Estimates, from a fitted model

ML-estimated atomic volume [Å³]
Sc<sub>3</sub>Si<sub>6</sub>Ir<sub>2</sub>: 16.0
CaSiPd: 20
OsNa<sub>4</sub>O<sub>4</sub>: 13.7
S<sub>3</sub>F<sub>4</sub>C<sub>5</sub>N<sub>7</sub>: 14.5
KRbSi<sub>2</sub>O<sub>5</sub> (P2<sub>1</sub>/c, #14): 16.1
Ga<sub>1.18</sub>Sb<sub>0.82</sub>Se<sub>0.15</sub>: 27
BaLu2MgFe4O11: 11.9